Estimates, from a fitted model

We note that Mn6Pd16Si7 has an ML-estimated polycrystalline Young's modulus of 129 GPa.